Predictions of a model fitted to DFT for materials that may not exist:

ScMn3Zn6Ag4 (Cmc21) | ML-r²SCAN | vl: 4.27 km/s
TiMn6Ga (Amm2) | ML-r²SCAN | vl: 4.90 km/s
VRuPt4 (Cmmm) | ML-r²SCAN | vl: 4.98 km/s
Ti5RuTe2 (I4/mcm) | ML-r²SCAN | vl: 5.24 km/s
SrPt3In2 (P6/mmm) | ML-r²SCAN | vl: 4.05 km/s
CsK2SiF7 (P4/mbm) | ML-r²SCAN | vl: 4.04 km/s
LaIrGa6 (P4/mmm) | ML-r²SCAN | vl: 4.26 km/s
Ti2Ir6C (Fm-3m) | ML-r²SCAN | vl: 5.67 km/s
HfTi2NiIr2Ga3 (Amm2) | ML-r²SCAN | vl: 5.20 km/s
Y2Ag3Ga (Pmm2) | ML-r²SCAN | vl: 3.95 km/s
La3Ti4Fe3Pt (Immm) | ML-r²SCAN | vl: 3.88 km/s
Ti2TaAu2B4 (P-3m1) | ML-r²SCAN | vl: 5.61 km/s
rubidium gadolinium bis(molybdate) (RbGdMo2O8) (Pbcn) | ML-r²SCAN | vl: 3.47 km/s
Sr4RuZn3 (R3m) | ML-r²SCAN | vl: 3.04 km/s
LuSn4Ga8 (I4/mmm) | ML-r²SCAN | vl: 3.19 km/s
Ni6AgAs (P4/mmm) | ML-r²SCAN | vl: 5.38 km/s
Ca2ZrO3 (R-3) | ML-r²SCAN | vl: 7.47 km/s
Fe2MnScO6 (C2/c) | ML-r2SCAN+U | vl: 7.55 km/s
Fe3Cu4Sn2 (P-62m) | ML-r²SCAN | vl: 4.54 km/s
HfTeSe4 (C2/m) | ML-r2SCAN+rVV10 | vl: 3.06 km/s
Y3FeZn8 (R-3m) | ML-r²SCAN | vl: 4.47 km/s
Mg4Mn2Al5AgSn6 (P-6m2) | ML-r²SCAN | vl: 4.34 km/s
TaVCr4 (F-43m) | ML-r²SCAN | vl: 6.08 km/s
Ag4GeTe3 (Cc) | ML-r2SCAN+rVV10 | vl: 2.78 km/s